ML-HSE06 gives ErSc₂O₄Br (P4/mmm) an ion-clamped dielectric constant of 3.90. ML-r²SCAN+U gives CaAl2O4 (I41/a) an estimated energy gap of 5.12 eV. ML-r²SCAN predicts that NaAgSc₂O₄ (P2/m) has a G of 53 GPa. ML-PBEsol predicts that the MnNaGe (2 0 1) surface (P4/nmm) has a surface energy σ of 0.72 J m-2. ML-r²SCAN gives Zn₅Au₂Bi (I4/mcm) a B0 of 81 GPa. ML-HSE06 predicts that Ca₂PdO₃ (Immm) has an ion-clamped dielectric constant of 4.53. ML-HSE06 gives H₉C₁₂N₄O₃ (P321) an estimated energy gap of 2.38 eV. ML-r²SCAN+rVV10 gives amorphous P₀.₇₄Zr₀.₁₁Nb₀.₀₉Al₀.₀₆O₂.₃₈₅ (remark: a learned potential made the glass) a ρ of 2.98 g cm⁻³. ML-r²SCAN+rVV10 with HSE06 band edges predicts that fluorine on the sulfur site in Cs₄Au₆S₅ (P31m) (remark: further charges may be stable) has a (0/1+) thermodynamic transition level above the valence band edge of 1.35 eV. ML-r²SCAN gives Ag₆Cu₂B (P1) a ΔEf of 0.15 eV per atom. ML-r²SCAN+rVV10 gives amorphous Nb43W40Bi10La7 oxide (remark: a learned potential made the glass) a ρ of 5.17 g cm⁻³. ML-r²SCAN+rVV10 with HSE06 band edges predicts that cubic CdF₂(110)/orthorhombic Sr₂Nb₂O₇(010) has a VBM of CdF₂ relative to Sr₂Nb₂O₇ of -1.66 eV.